Formula & Symmetry & Theory & Highest shear-mode piezoelectric charge coefficient [pC/N] \\
\hline
CaZr(AsO4)2 & I-4m2 & ML-DFT (r2SCAN) & 6.2 \\